Output of a DFT surrogate for known or invented materials (not simulated directly).

Task: estimate the ML-DFT (r2SCAN) result for MgMn2Cu2Ni10Sn in P2221.
Answer: lowest plasma frequency 3.6 eV

Q: What does ML-r²SCAN+U give for Ba₄Ti₃MoO₁₂ in P4/mmm, no. 123?
A: The distance to the next valence band of its spin is 0.01 eV.